ML-r2SCAN with HSE06 band edges gives interstitial H in LiAlC (Fddd) (in the growth that favours it most) (remark: further charges may be stable) a formation energy (EF = Eg/2) of 1.14 eV.
ML-r2SCAN with HSE06 band edges predicts that a La_{Ca} center in Ca₂O₇V₂ (C2/m) (at the defect's most favorable μ limit) (remark: further charges may be stable) has a formation energy (EF = Eg/2) of -0.55 eV.
ML-r2SCAN with HSE06 band edges predicts that a Hᵢ center in CuS₂Y (Pnma) (at the defect's most favorable μ limit) (remark: further charges may be stable) has a formation energy (EF = Eg/2) of 1.74 eV.
ML-r2SCAN with HSE06 band edges predicts that a Pt_{Cu} center in Cu₂MgSe₃SiTe (Cm) (at the defect's most favorable μ limit) (remark: further charges may be stable) has a formation energy (EF = Eg/2) of 2.52 eV.
ML-r2SCAN with HSE06 band edges gives an O_{P} center in As₂Ba₆Ge₂P₈Te₃ (Pnma) (at the defect's most favorable μ limit) (remark: further charges may be stable) a formation energy (EF = Eg/2) of 1.75 eV.
ML-r2SCAN+rVV10 with HSE06 band edges predicts that a Hᵢ center in C₂₀H₁₄F₂ (P2₁/c) (at the defect's most favorable μ limit) (remark: further charges may be stable) has a formation energy (EF = Eg/2) of 1.46 eV.
ML-r2SCAN+rVV10 with HSE06 band edges gives a V_{La} center in La₂MnSe₅Zn (Cmc2₁) (at the defect's most favorable μ limit) (remark: further charges may be stable) a formation energy (EF = Eg/2) of 1.38 eV.
an ML model of the study of a defect (r2SCAN, against HSE06's band edges, with one trapped carrier's self-interaction removed) predicts that a P_{Si} center in orthorhombic Bi₂O₅Si (Cmc2₁) (remark: further charges may be stable) has a ΔHf of the defect at EF = E_VBM + Eg/2 in its most favorable growth limit of -0.17 eV.
ML-r2SCAN+rVV10 with HSE06 band edges gives a Sb_{Te} center in Ag₂GeHgS₂Te₂ (C2) (at the defect's most favorable μ limit) (remark: further charges may be stable) a formation energy (EF = Eg/2) of 0.86 eV.
ML-r2SCAN with HSE06 band edges gives a V_{Ca} center in ordered Sr₀.₅Ca₀.₅P (P-62m) (at the defect's most favorable μ limit) (remark: further charges may be stable) a formation energy (EF = Eg/2) of 2.10 eV.
an ML model of the study of a defect (r2SCAN, against HSE06's band edges) predicts that Si vacancy in Ca3Ga2As2Si2 (R-3m) (remark: further charges may be stable) has a ΔHf of the defect at EF = E_VBM + Eg/2 in its most favorable growth limit of 1.31 eV.
an ML model of the study of a defect (r2SCAN+rVV10, against HSE06's band edges) predicts that a Hᵢ center in Cd₅Sb₂Te₄ (I4₁/amd) (remark: further charges may be stable) has a ΔHf of the defect at EF = E_VBM + Eg/2 in its most favorable growth limit of 1.39 eV.
ML-r2SCAN with HSE06 band edges predicts that Cs on Cu's site in Cs2CuVS4 (Fddd) (in the growth that favours it most) (remark: further charges may be stable) has a formation energy (EF = Eg/2) of 2.48 eV.
ML-r2SCAN with HSE06 band edges gives a Te_{Sb} center in FePtSb₂Ti₂ (I-42d) (at the defect's most favorable μ limit) (remark: further charges may be stable) a formation energy (EF = Eg/2) of 0.65 eV.
an ML model of the study of a defect (r2SCAN, against HSE06's band edges) gives a Clᵢ center in CaGeO₃ (Pnma) (remark: further charges may be stable) a ΔHf of the defect at EF = E_VBM + Eg/2 in its most favorable growth limit of 7.75 eV.
an ML model of the study of a defect (r2SCAN, against HSE06's band edges) predicts that Rh on Sn's site in Cd2SnSiP4 (I-4) (remark: further charges may be stable) has a ΔHf of the defect at EF = E_VBM + Eg/2 in its most favorable growth limit of 2.66 eV.
ML-r2SCAN with HSE06 band edges predicts that a Hᵢ center in O₃SiZn (C2/c) (at the defect's most favorable μ limit) (remark: further charges may be stable) has a formation energy (EF = Eg/2) of 0.57 eV.
ML-r2SCAN with HSE06 band edges predicts that a Mg_{Cu} center in wurtz-stannite Cu₂HgSe₄Si (at the defect's most favorable μ limit) (remark: further charges may be stable) has a formation energy (EF = Eg/2) of 0.46 eV.
ML-r2SCAN with HSE06 band edges gives a V_{Ge} center in GeMg₂P₄Sn (I-4) (at the defect's most favorable μ limit) (remark: further charges may be stable) a formation energy (EF = Eg/2) of 1.92 eV.
ML-r2SCAN with HSE06 band edges predicts that a Ge_{P} center in Be₂GeP₄Sn (P222₁) (at the defect's most favorable μ limit) (remark: further charges may be stable) has a formation energy (EF = Eg/2) of 1.07 eV.
ML-r2SCAN with HSE06 band edges predicts that a Geᵢ center in GeO₄Zr (I4₁/a) (at the defect's most favorable μ limit) (remark: further charges may be stable) has a formation energy (EF = Eg/2) of 4.60 eV.
ML-r2SCAN+rVV10 with HSE06 band edges gives Te on Sn's site in MgCdSn2As4 (I-4) (in the growth that favours it most) (remark: further charges may be stable) a formation energy (EF = Eg/2) of 1.54 eV.
ML-r2SCAN with HSE06 band edges gives S vacancy in Ho2TeS2 (Immm) (in the growth that favours it most) (remark: further charges may be stable) a formation energy (EF = Eg/2) of 1.15 eV.
an ML model of the study of a defect (r2SCAN, against HSE06's band edges) predicts that a Hᵢ center in HfO₄Zn₂ (C2/m) (remark: further charges may be stable) has a ΔHf of the defect at EF = E_VBM + Eg/2 in its most favorable growth limit of 0.30 eV.
an ML model of the study of a defect (r2SCAN+rVV10, against HSE06's band edges) predicts that a Hᵢ center in C₂O₄Tl₂ (Pbam) (remark: further charges may be stable) has a ΔHf of the defect at EF = E_VBM + Eg/2 in its most favorable growth limit of 1.18 eV.
an ML model of the study of a defect (r2SCAN+rVV10, against HSE06's band edges, with one trapped carrier's self-interaction removed) gives Sc on Hf's site in PbHf2O5 (P21/c) (remark: further charges may be stable) a ΔHf of the defect at EF = E_VBM + Eg/2 in its most favorable growth limit of 0.26 eV.
an ML model of the study of a defect (r2SCAN, against HSE06's band edges) predicts that Sc vacancy in YScN2 (R-3m) (remark: further charges may be stable) has a ΔHf of the defect at EF = E_VBM + Eg/2 in its most favorable growth limit of 6.27 eV.
ML-r2SCAN+rVV10 with HSE06 band edges predicts that a F_{Se} center in SeTe (P1) (at the defect's most favorable μ limit) (remark: further charges may be stable) has a formation energy (EF = Eg/2) of 1.11 eV.
ML-r2SCAN with HSE06 band edges predicts that a P_{Si} center in Mg₂O₄Si (Pnma) (at the defect's most favorable μ limit) (remark: further charges may be stable) has a formation energy (EF = Eg/2) of -0.27 eV.
ML-r2SCAN with HSE06 band edges predicts that a Ta_{Mo} center in orthorhombic Al₂Mo₃O₁₂ (at the defect's most favorable μ limit) (remark: further charges may be stable) has a formation energy (EF = Eg/2) of 2.12 eV.
an ML model of the study of a defect (r2SCAN+rVV10, against HSE06's band edges) gives a Hᵢ center in Ag₂In₂SSe₃ (C2) (remark: further charges may be stable) a ΔHf of the defect at EF = E_VBM + Eg/2 in its most favorable growth limit of 1.14 eV.
an ML model of the study of a defect (r2SCAN, against HSE06's band edges, with one trapped carrier's self-interaction removed) gives an I_{Se} center in BaSSe₃Sn₂Sr (P2₁) (remark: further charges may be stable) a ΔHf of the defect at EF = E_VBM + Eg/2 in its most favorable growth limit of 0.94 eV.